# Output of a DFT surrogate for real and hypothetical materials

BaMg2MnSe4 (Cmcm, no. 63) was studied in ML-r2SCAN, where its predicted band gap equals 2.04 eV.

Ba4Si2Mn (I4/mmm, no. 139) was studied in ML-r2SCAN, where its predicted band gap equals 0.00 eV.

AgSb2PdAu8 (P312, no. 149) was studied in ML-r2SCAN, where its predicted band gap equals 0.00 eV.

Cs2SnTe4 (Pnma, no. 62) was studied in ML-r²SCANh, where its predicted band gap equals 1.35 eV.

CsSmGeS4 (P1, no. 1) was studied in ML-r²SCAN+rVV10 (remark: 4f levels left out), where its predicted band gap equals 2.81 eV.

Within ML-r²SCAN+rVV10, Rb2PuBr4 (C2/m) is found to have a predicted band gap of 0.04 eV.

CaGd2O4 (C2/m, no. 12) was studied in ML-r²SCAN+U, where its predicted band gap equals 3.73 eV.

Ba2Ca2OSe2F2 (I4/mmm, no. 139) was studied in ML-r2SCAN, where its predicted band gap equals 3.18 eV.

Within ML-PBEsol, ZrTiTl4C12O12 (C2/c, no. 15) is found to have a predicted band gap of 2.07 eV.

BaSrNiGeSi2 (Fmmm, no. 69) was studied in ML-r2SCAN, where its predicted band gap equals 0.00 eV.

Within ML-r²SCAN+rVV10, Sr2Ca2SbAsO (I4mm, no. 107) is found to have a predicted band gap of 1.25 eV.

Nb3Fe5GeRh5 (Ama2, no. 40) was studied in ML-PBEsol, where its predicted band gap equals 0.00 eV.